Surrogate-model predictions

As on Hf's site next to In on Hf's site in monoclinic HfO2 in P21/c was studied in ML-predicted HSE06, where its neutral complex dissociation energy equals 3.36 eV.